{"formula": "crystalline Re3Cr deposited on a-HfSiO4, interfacial oxygen 4.5 nm⁻²", "xc": "ML-r²SCAN", "remark": "a learned potential made the glass", "unrelaxed work of separation [J/m²]": 1.15}
{"formula": "crystalline VW deposited on a-HfSiO4", "xc": "ML-r²SCAN", "remark": "a learned potential made the glass", "unrelaxed work of separation [J/m²]": 2.25}
{"formula": "largely disordered BaTa deposited on a-HfO2", "xc": "ML-r²SCAN", "remark": "a learned potential made the glass", "unrelaxed work of separation [J/m²]": 2.83}
{"formula": "largely disordered RuSc deposited on a-HfSiO4, interfacial oxygen 2 nm⁻²", "xc": "ML-r²SCAN", "remark": "a learned potential made the glass", "unrelaxed work of separation [J/m²]": 3.35}
{"formula": "AgTi deposited on a-HfO2", "xc": "ML-r²SCAN", "remark": "a learned potential made the glass", "unrelaxed work of separation [J/m²]": 2.24}
{"formula": "AlTl on amorphous ZrO2", "xc": "ML-r²SCAN", "remark": "a learned potential made the glass", "unrelaxed work of separation [J/m²]": 1.26}
{"formula": "Ru3W deposited on a-HfSiO4", "xc": "ML-r²SCAN", "remark": "a learned potential made the glass", "unrelaxed work of separation [J/m²]": 1.22}
{"formula": "Re3Bi deposited on a-HfO2", "xc": "ML-r²SCAN", "remark": "a learned potential made the glass", "unrelaxed work of separation [J/m²]": 0.18}
{"formula": "BaZr deposited on a-HfO2", "xc": "ML-r²SCAN", "remark": "a learned potential made the glass", "unrelaxed work of separation [J/m²]": 2.48}
{"formula": "Nb3V deposited on a-Al2O3", "xc": "ML-r²SCAN", "remark": "a learned potential made the glass", "unrelaxed work of separation [J/m²]": 2.93}
{"formula": "crystalline Au3WN4 deposited on a-ZrO2, interfacial oxygen 7 nm⁻²", "xc": "ML-r²SCAN", "remark": "a learned potential made the glass", "unrelaxed work of separation [J/m²]": 2.97}
{"formula": "largely disordered La3Ru deposited on a-HfO2", "xc": "ML-r²SCAN", "remark": "a learned potential made the glass", "unrelaxed work of separation [J/m²]": 3.50}
{"formula": "W3Nb deposited on a-HfSiO4", "xc": "ML-r²SCAN", "remark": "a learned potential made the glass", "unrelaxed work of separation [J/m²]": 1.97}
{"formula": "Mo3Y on amorphous SiO2", "xc": "ML-r²SCAN", "remark": "a learned potential made the glass", "unrelaxed work of separation [J/m²]": 2.40}
{"formula": "MoCr deposited on a-ZrO2, interfacial oxygen 4.5 nm⁻²", "xc": "ML-r²SCAN", "remark": "a learned potential made the glass", "unrelaxed work of separation [J/m²]": 2.96}
{"formula": "La3Ni deposited on a-ZrO2", "xc": "ML-r²SCAN", "remark": "a learned potential made the glass", "unrelaxed work of separation [J/m²]": 3.78}
{"formula": "Au3Pt deposited on a-SiO2", "xc": "ML-r²SCAN", "remark": "a learned potential made the glass", "unrelaxed work of separation [J/m²]": 0.11}
{"formula": "crystalline Ca3Ga deposited on a-SiO2", "xc": "ML-r²SCAN", "remark": "a learned potential made the glass", "unrelaxed work of separation [J/m²]": 3.11}
{"formula": "Ga deposited on a-Al2O3", "xc": "ML-r²SCAN", "remark": "a learned potential made the glass", "unrelaxed work of separation [J/m²]": 0.68}
{"formula": "Sb3Au deposited on a-ZrO2", "xc": "ML-r²SCAN", "remark": "a learned potential made the glass", "unrelaxed work of separation [J/m²]": 0.34}
{"formula": "crystalline NbTiN2 deposited on a-Al2O3, interfacial oxygen 4.5 nm⁻²", "xc": "ML-r²SCAN", "remark": "a learned potential made the glass", "unrelaxed work of separation [J/m²]": 3.78}
{"formula": "Au3Zn on amorphous Al2O3", "xc": "ML-r²SCAN", "remark": "a learned potential made the glass", "unrelaxed work of separation [J/m²]": 0.81}
{"formula": "largely disordered Nb3Tl deposited on a-HfO2", "xc": "ML-r²SCAN", "remark": "a learned potential made the glass", "unrelaxed work of separation [J/m²]": 2.28}
{"formula": "largely disordered LaNi on amorphous Al2O3", "xc": "ML-r²SCAN", "remark": "a learned potential made the glass", "unrelaxed work of separation [J/m²]": 3.37}
{"formula": "V3Pt on amorphous HfO2", "xc": "ML-r²SCAN", "remark": "a learned potential made the glass", "unrelaxed work of separation [J/m²]": 3.18}
{"formula": "crystalline Cr on amorphous HfSiO4", "xc": "ML-r²SCAN", "remark": "a learned potential made the glass", "unrelaxed work of separation [J/m²]": 2.23}
{"formula": "largely disordered Hf3Ca deposited on a-ZrO2", "xc": "ML-r²SCAN", "remark": "a learned potential made the glass", "unrelaxed work of separation [J/m²]": 4.75}
{"formula": "Ba3Ni deposited on a-HfO2", "xc": "ML-r²SCAN", "remark": "a learned potential made the glass", "unrelaxed work of separation [J/m²]": 2.34}
{"formula": "Cd3Ta deposited on a-Al2O3", "xc": "ML-r²SCAN", "remark": "a learned potential made the glass", "unrelaxed work of separation [J/m²]": 0.67}
{"formula": "VTa deposited on a-HfO2", "xc": "ML-r²SCAN", "remark": "a learned potential made the glass", "unrelaxed work of separation [J/m²]": 3.58}
{"formula": "crystalline MoTcN2 deposited on a-HfSiO4, interfacial oxygen 2 nm⁻²", "xc": "ML-r²SCAN", "remark": "a learned potential made the glass", "unrelaxed work of separation [J/m²]": 1.93}
{"formula": "Ca3Mg deposited on a-HfO2", "xc": "ML-r²SCAN", "remark": "a learned potential made the glass", "unrelaxed work of separation [J/m²]": 2.74}